Compound, Functional, Remark, Result
Fm-3m BaF2(111) on C2/c SrAl4O7(100), ML-r²SCAN+rVV10 with HSE06 band edges, -, valence band step from SrAl₄O₇ to BaF₂ -2.5 eV
HfS₂(0001) [P3̄m1]/As₂Te₃(001) [C2/m] heterojunction, ML-r²SCAN+rVV10 with HSE06 band edges, -, valence band step from As₂Te₃ to HfS₂ -1.5 eV
LiBr(110) [Fm3̄m]/TmN(100) [Fm3̄m] heterojunction, ML-r²SCAN+rVV10 with HSE06 band edges, 4f levels left out, valence band step from TmN to LiBr -2.6 eV
Mg₂GeO₄(110) [Fd3̄m]/Si₂CN₄(100) [Aea2] heterojunction, ML-r²SCAN+rVV10 with HSE06 band edges, -, valence band step from Si₂CN₄ to Mg₂GeO₄ -1.3 eV